Calculated results with some random noise added

[approximate HSE06] sapphire (Al2O3), Mg-on-Al substitution complexed with an Y-on-Al substitution: binding energy (positive if they attract) (Mg_Al(-1) + Y_Al(0) → Mg_Al–Y_Al(-1)) = 0.12 eV
[approximate HSE06] 2H-MoS2 (P63/mmc, #194), Ta-on-Mo substitution complexed with a Mo monovacancy: binding energy (positive if they attract) (Ta_Mo(-1) + v_Mo(0) + h⁺ → Ta_Mo–v_Mo(0)) = 0.01 eV
[approximate HSE06] monoclinic HfO2 (P21/c, #14), C-on-O substitution complexed with a Sr-on-Hf substitution: binding energy (positive if they attract) (C_O(+4) + Sr_Hf(-2) → C_O–Sr_Hf(+2)) = 2.64 eV
[approximate HSE06] β-Ga2O3, Zn-on-Ga substitution complexed with an O monovacancy: binding energy (positive if they attract) (between neutral defects) = 2.26 eV
[approximate HSE06] zinc-blende GaSb (F-43m), Si on Sb's site next to interstitial H: binding energy (positive if they attract) (Fermi level at the valence band's top) = 1.06 eV
[approximate HSE06] alpha-quartz SiO2 (P3221), Ge on Si's site next to a vacancy of Si (remark: Ge_Si–v_Si(-1) may not be converged; Ge_Si–v_Si(-2) can rearrange into a lower defect; Ge_Si–v_Si(-2) may not be converged; Ge_Si–v_Si can rearrange into a lower defect): transition level above valence band (-1/-2) = 4.61 eV
[approximate HSE06] 4H-SiC, Cl-on-C substitution complexed with a Si antisite on the C site: binding energy (positive if they attract) (Cl_C(-1) + Si_C(0) → Cl_C–Si_C(-1)) = 0.13 eV
[approximate HSE06] Si, Pt on a lattice site complexed with a F interstitial defect: binding energy (positive if they attract) (Pt_Si(0) + F_i(-1) → Pt_Si–F_i(-1)) = 0.92 eV
[approximate HSE06] Ga1 In1 O4 Zn1 (P2/m, #10), Zn monovacancy complexed with a H interstitial defect, alloy with ordered site occupancy (remark: the host may rearrange around v_Zn–H_i(+1)): transition level below conduction band (+1/-1) = 1.74 eV
[approximate HSE06] 2H-WSe2, Nb-on-W substitution complexed with an O-on-Se substitution: binding energy (positive if they attract) (Nb_W(-1) + O_Se(0) → Nb_W–O_Se(-1)) = -0.15 eV
[approximate HSE06] O1 Zn1, Al-on-Zn substitution complexed with a Si-on-Zn substitution: binding energy (positive if they attract) (between neutral defects) = -1.54 eV
[approximate HSE06] N2 O1 Si2 (Cmc21, #36), Al diffusing interstitially, orthorhombic, singly positive: migration barrier (along [0 0 1]) = 0.35 eV
[approximate HSE06] ordered Hf0.5Zr0.5O2 (Pc, #7), Sr-on-Hf substitution complexed with a W-on-Hf substitution, alloy with ordered site occupancy (remark: some electrons of Sr_Hf–W_Hf(-5) may be the host's own; Sr_Hf–W_Hf(-5) may not be converged; some electrons of Sr_Hf–W_Hf(-6) may be the host's own; Sr_Hf–W_Hf(-6) may not be converged): transition level above valence band (-5/-6) = 5.34 eV
[approximate r2SCAN] Al1 As1, Sb diffusing interstitially, singly negative (remark: In r2SCAN a form with the displaced host atom further from the guest, or the host further rearranged, lies up to 0.6 eV below the lowest compact form): migration barrier (in all three dimensions) = 0.19 eV
[approximate HSE06] h-BN (P63/mmc), Al on B's site next to Mg on B's site (remark: Al_B–Mg_B(0) has rearranged away from the named sites): binding energy (positive if they attract) (between neutral defects) = 0.85 eV
[approximate r2SCAN] Al1 N1, S diffusing interstitially, doubly negative (remark: r2SCAN's barrier changed by +0.35 eV from the smaller supercell to the larger, so it may not be converged in the cell's size): migration barrier (within the (0 0 1) plane) = 1.2 eV